the P213 RuSi(110)/Fd-3m C(111) heterojunction was studied in ML-r²SCAN+rVV10 with HSE06 band edges, where its valence band discontinuity ΔE_v (positive if higher in RuSi) equals 1.04 eV.

a film of Ti(0001) on S-ended Ti2SC(0001) was studied in ML-r²SCAN+rVV10 (remark: this method failed a lab check), where its W_sep equals 4.04 J/m².

a-B-Zn-O (cation ratio B:Zn = 74:26) was studied in ML-r²SCAN+rVV10 (remark: a learned potential made the glass), where its mass density (ρ) equals 2.86 g/cm3.

Within ML-r²SCAN, CaTaN2(1 0 0) surface (Pnma) is found to have a ΔE_H* (r2SCAN) of -0.99 eV.